Predictions of a model fitted to DFT for possibly hypothetical materials

ML-r²SCAN predicts that Sc2InGa (space group Pmma) has a heat of formation with spin-orbit effects included of -0.56 eV atom⁻¹.
ML-r2SCAN+rVV10 gives BaAu2SiS4 (space group P4_2/nmc) a heat of formation with spin-orbit effects included of -0.98 eV atom⁻¹.
ML-r²SCAN predicts that Sc8Mn2Ga4Ir2Pt3 (space group I-4m2) has a heat of formation with spin-orbit effects included of -0.88 eV atom⁻¹.
ML-r2SCAN+rVV10 predicts that PdPtBi6 (space group R-3) has a heat of formation with spin-orbit effects included of -0.04 eV atom⁻¹.
ML-r2SCAN+U predicts that KCrAs2O7 (space group P1) has a heat of formation with spin-orbit effects included of -1.81 eV atom⁻¹.
ML-r²SCAN gives Y3Rh9Sn3B2 (space group P-62m) a heat of formation with spin-orbit effects included of -0.80 eV atom⁻¹.
ML-r2SCAN+rVV10 predicts that K9U2Tl3Sn4Se18 (space group C2/m) has a heat of formation with spin-orbit effects included of -1.07 eV atom⁻¹.
ML-r²SCAN predicts that Sm2Tl (space group C2/m) has a heat of formation with spin-orbit effects included of -0.43 eV atom⁻¹.
ML-r2SCAN+rVV10 predicts that Y4NTe2Sb (space group I4/mmm) has a heat of formation with spin-orbit effects included of -1.54 eV atom⁻¹.
ML-r2SCAN+rVV10 gives KBaAsS4 (space group P21/m) a heat of formation with spin-orbit effects included of -1.23 eV atom⁻¹.
ML-r²SCAN gives IrCdIn (space group C2/m) a heat of formation with spin-orbit effects included of -0.12 eV atom⁻¹.
ML-r2SCAN+rVV10 gives Y3NbBi (space group Pm-3m) a heat of formation with spin-orbit effects included of -0.27 eV atom⁻¹.